Machine-learning estimates, not calculations

{"compound": "P6_3/mmc BN (0001) with an Im-3m Ta (100) overlayer", "method": "ML-predicted r2SCAN+rVV10", "remark": "this method failed a lab check: work of separation", "interface separation energy [J m-2]": 0.77}